Approximate values from a learned model for known or invented materials (not simulated directly).

At the ML-HSE level, Cl on O's site in MgV2O6 in Pbcn (remark: further charges may be stable) shows a trap level Et − Ev (0/+1) of 2.31 eV.